Surrogate-model predictions

We ran ML-predicted r²SCAN+rVV10 on cubic ScPt₃(100) with a cubic ZrRh₃(110) overlayer and found that its work of separation per unit area is 4.48 J/m^2.

When monoclinic Nb₂Se(001) with a cubic Co₂MnSn(110) overlayer is calculated with ML-predicted r²SCAN+rVV10, the work of separation per unit area is 1.87 J/m^2.

We ran ML-predicted r²SCAN+rVV10 on P63/mmc Zr(0001) on Pm-3m LaCd(100) and found that its work of separation per unit area is 2.31 J/m^2.

We ran ML-predicted r²SCAN+rVV10 on rhombohedral MoS₂(0001) with a trigonal IrGe₄(0001) overlayer (remark: this method failed a lab check: work of separation) and found that its work of separation per unit area is 0.63 J/m^2.

When CuZn(110) on PdCoO2(01−12) (delafossite structure) is calculated with ML-predicted r²SCAN+rVV10 (remark: this method has passed no lab check, and failed one on pairs that react), the interface separation energy is 2.24 J/m^2.

We ran ML-predicted r²SCAN+rVV10 on Fm-3m LaS(100) on I-43d Y2C3(100) and found that its work of separation per unit area is 1.3 J/m^2.

When rhombohedral Ba₃P₂O₈(0001) with a hexagonal SrAg₅(0001) overlayer is calculated with ML-predicted r²SCAN+rVV10 (remark: this method failed a lab check: work of separation), the work of separation per unit area is 0.65 J/m^2.

We ran ML-predicted r²SCAN+rVV10 on P21/m TaSe3(10-1) on Im-3m Nb(110) and found that its work of separation per unit area is 2.48 J/m^2.

We ran ML-predicted r²SCAN+rVV10 on trigonal BaMg₂Sb₂(101̄1) with a tetragonal Zr₃GeO₈(101) overlayer and found that its work of separation per unit area is 1.36 J/m^2.

We ran ML-predicted r²SCAN+rVV10 on P4/nmm SrHCl(001) on P-4m2 InGaAs2(100) [zincblende (110)] and found that its work of separation per unit area is 0.34 J/m^2.

We ran ML-predicted r²SCAN+rVV10 on tetragonal MnO₂(100) with a tetragonal Bi₂O₂Se(112) overlayer and found that its work of separation per unit area is 0.73 J/m^2.

We ran ML-predicted r²SCAN+rVV10 on orthorhombic TaNi₃(010) with a tetragonal Co₂B(110) overlayer and found that its work of separation per unit area is 5.09 J/m^2.